Output of a DFT surrogate for known or invented materials (not first-principles results):

[ML-r2SCAN meta-GGA] CaH4N5 (No. 166): transverse sound speed = 2.6 km/s
[ML-r2SCAN meta-GGA] Ta2Pd3Pt4 (C2/m): transverse sound speed = 2.3 km/s
[ML-r2SCAN meta-GGA] Nb4ZnGeAs2 (P-6m2): transverse sound speed = 3.2 km/s
[ML-r²SCAN+rVV10] lanthanum nickel carbide (La2NiC) (No. 71): transverse sound speed = 1.8 km/s
[ML-r2SCAN meta-GGA] Sc2HfPt9 (P4/mmm): transverse sound speed = 2.4 km/s
[ML-r²SCAN+rVV10] copper platinum indium telluride (CuPt3In2Te6) (No. 164): transverse sound speed = 1.8 km/s
[ML-r2SCAN meta-GGA] Sb2NiAu (No. 99): transverse sound speed = 1.6 km/s
[ML-r2SCAN meta-GGA] SrVBiSeO7 (P21/m): transverse sound speed = 2.2 km/s